# Properties predicted by machine learning (not first-principles results)

Calculations on C₂H₁₀BGa in P2₁2₁2₁, orthorhombic with ML-r²SCAN+rVV10 yield a predicted band gap E_g of 5.88 eV.

With ML-r2SCAN, we obtain for the (114) surface of AsBaFMn in P4/nmm, tetragonal (from the bulk band edges) an ionization energy of 3.40 eV.